{"formula": "SrCd5Br12", "sg": "C2/m, monoclinic", "xc": "ML-r2SCAN+rVV10", "effective mass of a hole (m*h) [m_e]": 2.61}
{"formula": "Ti3Sb2(AsO4)6", "sg": "R3", "xc": "ML-r2SCAN meta-GGA", "ΔEf [eV per atom]": -1.83}
{"formula": "ScAl3 (100) [Pm-3m]/SnS (100) [Pnma] Schottky contact", "xc": "ML-r2SCAN+rVV10 with HSE06 band edges", "remark": "this method failed a lab check", "ΦBn [eV]": 0.34}
{"formula": "LaSr2O3(10-17) surface", "sg": "R-3m, rhombohedral", "xc": "ML-r2SCAN meta-GGA", "work function Φ [eV]": 2.85}